ML estimates (not first-principles results):

We ran ML-r2SCAN meta-GGA on In6WO12 (P-3) (remark: without LO-TO splitting) and found that its highest zone-center phonon is 815 cm⁻¹.

When Sr2FeNbO6 (Fm-3m) is calculated with ML-r2SCAN+U (remark: without LO-TO splitting), the highest zone-center phonon is 847 cm⁻¹.

When Ca3PBr3 (I4132) is calculated with ML-r2SCAN+rVV10 (remark: without LO-TO splitting), the highest zone-center phonon is 302 cm⁻¹.

When CaMg3ZrTi3O12 (Pbcm) is calculated with ML-r2SCANh (remark: without LO-TO splitting), the highest zone-center phonon is 869 cm⁻¹.

When BaRaSr2Se2O2 (Pca21) is calculated with ML-r2SCAN+rVV10 (remark: without LO-TO splitting), the highest zone-center phonon is 379 cm⁻¹.

When Mg2In2S5 (P63mc) is calculated with ML-r2SCAN+rVV10 (remark: without LO-TO splitting), the highest zone-center phonon is 428 cm⁻¹.

When Sc2Ni2Ge (C2/c) is calculated with ML-r2SCAN meta-GGA (remark: without LO-TO splitting), the highest zone-center phonon is 270 cm⁻¹.

When Li2SO4·H2O (P21) is calculated with ML-r2SCAN meta-GGA (remark: without LO-TO splitting), the highest zone-center phonon is 3700 cm⁻¹.

We ran ML-r2SCAN meta-GGA on Y2Ni2B2CN (P4mm) (remark: without LO-TO splitting) and found that its highest zone-center phonon is 1191 cm⁻¹.

When V5Ga4 (Pnma) is calculated with ML-r2SCAN meta-GGA (remark: without LO-TO splitting), the highest zone-center phonon is 314 cm⁻¹.

We ran ML-r2SCAN+U on Sr4CrMoPt8 (C2/m) (remark: without LO-TO splitting) and found that its highest zone-center phonon is 252 cm⁻¹.

We ran ML-r2SCAN+rVV10 on Ba2PaAl4Bi4Sb3 (C2) (remark: without LO-TO splitting) and found that its highest zone-center phonon is 306 cm⁻¹.

We ran ML-r2SCAN+U on WMoO6 (P-1) (remark: without LO-TO splitting) and found that its highest zone-center phonon is 1050 cm⁻¹.

We ran ML-r2SCAN meta-GGA on OsBiTe (P21/c) (remark: without LO-TO splitting) and found that its highest zone-center phonon is 225 cm⁻¹.

When Cs3(CO3)F (R-3c) is calculated with ML-r2SCAN meta-GGA (remark: without LO-TO splitting), the highest zone-center phonon is 1437 cm⁻¹.

We ran ML-r2SCAN meta-GGA on La3Sm5Ho5Hf2Sc3O28 (C2/c) (remark: without LO-TO splitting) and found that its highest zone-center phonon is 692 cm⁻¹.